Machine-learning estimates, not calculations

Substitutional In on the Cu site and a single N atom replacing O on neighbouring sites in cuprite Cu2O was studied in estimated HSE06, where its neutral-state association energy equals 1.48 eV.

A nearest-neighbor pair of a Cu_i interstitial and oxygen at an arsenic site in zinc-blende GaAs was studied in ML-HSE06, where its fixed-charge binding energy (q = +2) equals -0.02 eV.

Within ML-predicted HSE06, an extra Cu atom between lattice sites adjacent to the Al-on-Zr substitution in Hf0.5Zr0.5O2 in hafnia's polar orthorhombic form, with Hf and Zr in alternate (001) planes is found to have a pair binding energy at total charge +2 of 1.06 eV.

The Ga_O-Mg_Si pair in α-quartz SiO2 was studied in ML-estimated HSE06, where its complex binding energy with E_F at the conduction band's bottom equals -1.68 eV.

Within ML-HSE06, P replacing a Ge atom next to interstitial Mn in diamond-cubic Ge (space group Fd-3m) is found to have a binding energy (positive if they attract) (P_Ge(+1) + Mn_i(0) → P_Ge–Mn_i(+1)) of 0.16 eV.

A silver atom occupying a gallium site paired with lithium on the gallium site in wurtzite GaN was studied in ML-estimated HSE06, where its binding energy (positive if they attract) (Ag_Ga(-2) + Li_Ga(-2) → Ag_Ga–Li_Ga(-4)) equals -1.78 eV.

A single O atom replacing Si next to an interstitial O atom in Si-I was studied in estimated HSE06, where its pair binding energy (O_Si(+1) + O_i(0) → O_Si–O_i(+1)) equals 1.1 eV.

Within estimated HSE06, Fe on In's site next to Se on P's site in zinc-blende InP is found to have a binding energy when E_F lies at the conduction band's bottom of 0.57 eV.

The complex formed by a vanadium interstitial and Cl incorporated on the C sublattice in 3C-silicon carbide was studied in ML-predicted HSE06, where its complex binding energy (Cl_{C}²⁺ + vanadiumᵢ⁺ → (Cl_{C}–vanadiumᵢ)³⁺, energy cost of separating the pair) equals -0.05 eV.

Sc substituting for In and the N_O substitutional defect side by side in bixbyite In2O3 (space group Ia-3) was studied in ML-estimated HSE06, where its binding energy when E_F lies at the host's own trapped hole's level equals -0.15 eV.

One La atom in place of a host Al atom and the Al monovacancy side by side in θ-Al2O3 (space group C2/m) was studied in ML-predicted HSE06, where its binding energy (positive if they attract) (La_Al(+1) + v_Al(+1) → La_Al–v_Al(+2)) equals 1.23 eV.

Within ML-predicted HSE06, a Li_i interstitial beside interstitial Cr in monoclinic HfO2 is found to have a pair binding energy at total charge -1 of 0.75 eV.